* Co(0001) on Ca-ended CaTiO3(010) (orthorhombic perovskite structure): ML-r²SCAN+rVV10 (remark: this method failed a lab check) work of interfacial separation per unit area 1.19 J/m^2
* NiAg<sub>5</sub>Au<sub>2</sub> [P4/mmm, tetragonal]: ML-DFT-r2SCAN intrinsic resistivity at 300 K 3.88 μΩ-cm
* Pb (111)/NaCl (001) interface: ML-r²SCAN+rVV10 (remark: this method failed a lab check) work of interfacial separation per unit area 0.24 J/m^2
* CdZnTe<sub>2</sub> (110)/WB<sub>2</sub> interface: ML-DFT-r2SCAN interfacial energy 1.83 J/m^2
* ML WSi<sub>2</sub>N<sub>4</sub>/W (111): ML-r²SCAN+rVV10 unrelaxed work of separation W<sub>sep</sub> 0.48 J/m^2
* tripotassium hydrogen diselenate (K<sub>3</sub>HSe<sub>2</sub>O<sub>8</sub>) [C2/m, monoclinic]: ML-DFT-r2SCAN m<sub>e</sub>* 0.63 m_0
* La17TmBi6O36 [P1]: ML-DFT-HSE06 (remark: 4f levels left out) predicted band-gap energy 3.77 eV
* tetragonal ZnF<sub>2</sub> (110)/cubic ScNiSb (110) interface: ML-r²SCAN+rVV10 with HSE06 band edges E<sub>v</sub>(ZnF<sub>2</sub>) - E<sub>v</sub>(ScNiSb) -5.14 eV
* Hg<sub>2</sub>ZnSe<sub>3</sub> [Imm2, orthorhombic], Li<sub>Zn</sub> center: ML-r²SCAN+rVV10 with HSE06 band edges (remark: further charges may be stable) (0/-1) charge transition level above the VBM 0.00 eV
* Ca<sub>2</sub>ZnAl<sub>7</sub> [P-4m2, tetragonal], (001) face: ML-DFT-r2SCAN work function Φ 3.49 eV
* PbTa<sub>3</sub>Se<sub>6</sub> [R-3, rhombohedral]: ML-DFT-r2SCAN (remark: without LO-TO splitting) highest-frequency Γ mode without LO–TO splitting 264 cm-1
* orthorhombic ScAlO<sub>3</sub> (100)/tetragonal CsN<sub>3</sub> (100): ML-r²SCAN+rVV10 (remark: this method failed a lab check) interface separation energy 0.79 J/m^2
* BaLaNbO<sub>5</sub> [Pna2<sub>1</sub>, orthorhombic], V<sub>La</sub> center: ML-r²SCAN with HSE06 band edges (remark: further charges may be stable) (0/-1) charge transition level above the VBM 1.33 eV
* AlGaSb<sub>2</sub> (110)/HfC interface: ML-r²SCAN with HSE06 band edges (remark: this method failed a lab check) n-type barrier height 0.34 eV
* Ca<sub>2</sub>Te<sub>3</sub>O<sub>8</sub> [C2/c, monoclinic]: ML-r²SCAN+rVV10 ε<sub>s</sub> 13.3
* Sr<sub>3</sub>Mg<sub>2</sub>Au<sub>2</sub>S<sub>4</sub> [P-3m1, trigonal], V<sub>Mg</sub> center: ML-DFT-HSE06 (remark: further charges may be stable) (0/-1) charge transition level above the VBM 0.12 eV
* YTmO3 [Pnma], (121) surface: ML-DFT-r2SCAN (remark: 4f levels left out) ionisation energy 5.99 eV
* H solute in Cu at 700 K: ML-DFT-r2SCAN grain boundary segregation free energy -0.20 eV
* Ca<sub>2</sub>Mg<sub>3</sub>Co<sub>4</sub>Ir<sub>3</sub>Pt<sub>2</sub> [Pm, monoclinic]: ML-DFT-r2SCAN intrinsic resistivity at 300 K 34.9 μΩ-cm
* CaMgTi<sub>3</sub>O<sub>6</sub> [Cc, monoclinic]: ML-r²SCAN+U (remark: without LO-TO splitting) highest-frequency Γ mode without LO–TO splitting 646 cm-1
* gadolinium titanium tantalate (GdTiTaO<sub>6</sub>) [P2<sub>1</sub>/c, monoclinic], In<sub>Ta</sub> center: ML-r²SCAN with HSE06 band edges (remark: further charges may be stable) (+1/0) charge transition level above the VBM 0.89 eV
* Mn5Nb8Pd12 [Pmmm]: ML-DFT-r2SCAN predicted band-gap energy 0.00 eV
* Be<sub>26</sub>In<sub>6</sub>C<sub>19</sub>N<sub>22</sub> [R3, rhombohedral]: ML-DFT-HSE06 predicted band-gap energy 1.29 eV
* zirconium (Zr) [P6<sub>3</sub>/mmc, hexagonal], Zn in dilute solid solution: ML-DFT-r2SCAN solution energy E<sub>sol</sub> (elemental solute reference) -0.14 eV